ZrC contact to Si (100), with Hf segregated at the interface / ML-r²SCAN with HSE06 band edges (remark: this method failed a lab check) / ΦBn 0.32 eV
ErZn12 contact to AlP (110) / ML-r²SCAN with HSE06 band edges (remark: this method failed a lab check; 4f levels left out) / ΦBn 0.67 eV
Sn on diamond(111) / ML-r²SCAN with HSE06 band edges (remark: this method failed a lab check) / ΦBn 4.16 eV
TiNi2Ga on 4H-SiC(000-1) / ML-r²SCAN with HSE06 band edges (remark: this method failed a lab check) / ΦBn 1.25 eV
HfNi2Ga contact to GaSb (100) / ML-r²SCAN with HSE06 band edges (remark: this method failed a lab check) / ΦBn 0.30 eV
Ta2AlC contact to Cd2SeTe (110) / ML-r²SCAN with HSE06 band edges (remark: this method failed a lab check) / ΦBn -0.39 eV
WSi2 contact to O-terminated diamond (110) / ML-r²SCAN with HSE06 band edges (remark: this method failed a lab check) / ΦBn 3.25 eV
La4Rh3 contact to Si (110) / ML-r²SCAN with HSE06 band edges (remark: this method failed a lab check) / ΦBn 0.44 eV
MgEr contact to Si (100), with Ga segregated at the interface / ML-r²SCAN with HSE06 band edges (remark: this method failed a lab check; 4f levels left out) / ΦBn 0.19 eV
PdPb2 contact to GaN (0001) / ML-r²SCAN with HSE06 band edges (remark: this method failed a lab check) / ΦBn 0.75 eV
Ti2N on N-terminated diamond(111) / ML-r²SCAN with HSE06 band edges (remark: this method failed a lab check) / ΦBn 2.07 eV
WC contact to CdS (0001) / ML-r²SCAN with HSE06 band edges (remark: this method failed a lab check) / ΦBn -0.12 eV
VNi2Ga contact to SiGe (100) / ML-r²SCAN with HSE06 band edges (remark: this method failed a lab check) / ΦBn 0.60 eV
TaRh3 on Si(001), with segregated La / ML-r²SCAN with HSE06 band edges (remark: this method failed a lab check) / ΦBn 0.50 eV
ZrN contact to Si (100) / ML-r²SCAN with HSE06 band edges (remark: this method failed a lab check) / ΦBn 0.49 eV
La5Si3 contact to AlGaN2 (0001) / ML-r²SCAN with HSE06 band edges (remark: this method failed a lab check) / ΦBn 0.66 eV
ScGa2 contact to Cd2SeTe (001) / ML-r²SCAN with HSE06 band edges (remark: this method failed a lab check) / ΦBn -0.12 eV
ScGe contact to ZnSe (001) / ML-r²SCAN with HSE06 band edges (remark: this method failed a lab check) / ΦBn 0.70 eV
Hf5Si3 on diamond(111) / ML-r²SCAN with HSE06 band edges (remark: this method failed a lab check) / ΦBn 4.11 eV
VCoSi contact to Si (100) / ML-r²SCAN with HSE06 band edges (remark: this method failed a lab check) / ΦBn 0.57 eV
Hf2Ni contact to GaP (100) / ML-r²SCAN with HSE06 band edges (remark: this method failed a lab check) / ΦBn 1.04 eV
MoB contact to AlGaAs2 (001) / ML-r²SCAN with HSE06 band edges (remark: this method failed a lab check) / ΦBn 0.99 eV
RuO2 on ZnO(0001) / ML-r²SCAN with HSE06 band edges (remark: this method failed a lab check) / ΦBn 0.99 eV
Mo2B on c-BN(110) / ML-r²SCAN with HSE06 band edges (remark: this method failed a lab check) / ΦBn 2.95 eV